Estimated by a model fitted to DFT

At the surrogate HSE06 level, Hf on Al's site next to interstitial Na in alpha-Al2O3 (R-3c) (remark: shallow levels aren't counted) shows a (−/2−) CTL above the VBM of 7.71 eV. According to ML-predicted HSE06, interstitial Li next to interstitial Si in 4H-SiC (P63mc) (remark: shallow levels aren't counted) has a (2+/+) CTL above the VBM of 1.24 eV.